Within ML-r2SCAN, Ca3GeO5 [C2/m] (at 300 K) is found to have an upper cut-off frequency enclosing 90% of the integrated spectral thermal conductivity κ(ω) of 235 1/cm.

Within ML-r2SCAN+rVV10, InSiTe3 [P-31m] (at 300 K) is found to have an upper cut-off frequency enclosing 90% of the integrated spectral thermal conductivity κ(ω) of 62.7 1/cm.

ZnCrTeO6 [P-31c] (at 300 K) was studied in ML-r2SCAN, where its upper cut-off frequency enclosing 90% of the integrated spectral thermal conductivity κ(ω) equals 253 1/cm.

Within ML-r2SCAN, Ti3WAs6O24 [R3] (at 300 K) is found to have an upper cut-off frequency enclosing 90% of the integrated spectral thermal conductivity κ(ω) of 267 1/cm.

Within ML-r2SCAN+rVV10, Sr3Sb2O [Pna21] (at 300 K) is found to have an upper cut-off frequency enclosing 90% of the integrated spectral thermal conductivity κ(ω) of 103 1/cm.

MgSnP2O8 [Ibca] (at 300 K) was studied in ML-r2SCAN, where its upper cut-off frequency enclosing 90% of the integrated spectral thermal conductivity κ(ω) equals 183 1/cm.

Cd2MgBa3S6 [R-3m] (at 300 K) was studied in ML-r2SCAN+rVV10, where its upper cut-off frequency enclosing 90% of the integrated spectral thermal conductivity κ(ω) equals 135 1/cm.

Zn9Mg3Se4S8 [P-43m] (at 300 K) was studied in ML-r2SCAN, where its upper cut-off frequency enclosing 90% of the integrated spectral thermal conductivity κ(ω) equals 86 1/cm.